These calculated values have been blurred a little, so none is exact.

Within the approximate HSE06 approximation, the metastable (0/1-) thermodynamic transition level below the conduction band edge for the F-N pair (FO–NO) in A-La$_{2}$O$_{3}$ takes the value 0.11 eV.
The approximate r²SCAN+rVV10 with HSE06 band edges functional places the valence-band edge of the film above that of the substrate for CaO(100)/KLuS$_{2}$(0001) at -2.54 eV.
We report the approximate HSE06 metastable (1-/2-) thermodynamic transition level above the valence band edge for Na on Zn's site next to a vacancy of Zn in zinc-blende ZnS (F-43m) (remark: Na_Zn–v_Zn can rearrange into a lower defect) as 1.8 eV.
According to approximate r²SCAN, the migration barrier along [0 0 1] for S migration by the interstitial mechanism in ZrSiO4 (I41/amd, zircon-type, charge +2) equals about 1.27 eV.
Applied to P4/nmm Ba2OTe(001) on I222 Ag2BaSnSe4(001), approximate r²SCAN+rVV10 with HSE06 band edges gives the valence-band edge of the film above that of the substrate as 0.11 eV.
Approximate HSE06 E$_{b}$ for neutral defects (positive if bound) for the C-Fe pair (CGa–FeGa) in wurtzite GaN (P6$_{3}$mc, hexagonal): 1.50 eV.
With exchange and correlation described by approximate r²SCAN+rVV10 with HSE06 band edges, the valence-band edge of the film above that of the substrate for InSb(110)/HoNiSb(110) (remark: 4f levels left out) is about -0.67 eV.
The approximate HSE06 result for the metastable (1+/0) thermodynamic transition level below the conduction band edge of the C-Li pair (CO–LiGa) in monoclinic Ga$_{2}$O$_{3}$ (remark: C_O–Li_Ga(0) has rearranged away from the named sites) is 0.94 eV.
The highest transition state energy for dopant hopping that approximate HSE06 assigns to V$_{\mathrm{Ca}}$-mediated Na$_{\mathrm{Ca}}$ diffusion in CaF$_{2}$ (Fm$\bar{3}$m, cubic, fluorite-type, charge state -3) (remark: The guest and the vacancy have formal charges of one sign, so they may repel, and be kept together only by the definition) is 1.3 eV.
For the electron injection barrier shift for the phosphorus impurity occupying germanium site 3 in plane 5, surrounded by 2 Ge and 2 Si, at an amorphous Ti$_{0.50}$(Si,Ge)0.50 contact on Si$_{0.5}$Ge$_{0.5}$ (sample 22), the approximate HSE06 + SOC value is about -0.9 eV.
When diffusion of interstitial Pd in BN (F$\bar{4}$3m, cubic, zinc-blende, charge state 0) is treated with approximate HSE06, the three-dimensional migration energy is about 2.4 eV.
According to approximate r²SCAN, the E$_{seg}$ per defect for a Σ17(223) grain boundary in Cu (structure 2) with substitutional S at the large-volume site equals about -0.64 eV.
